Task: estimate the ML-r2SCAN+rVV10 result for 60.4ZnO-29.7MgO-9.9Ga2O3 glass (mol%) (remark: a learned potential made the glass).
Answer: material density 4.8 g/cm^3